# Estimates from a network trained on simulations for possibly hypothetical materials

Within ML-DFT-r2SCAN, a (001) slab of ZnBaP2 (I4/mmm, No. 139) is found to have a surface energy per unit area of 0.71 J/m^2.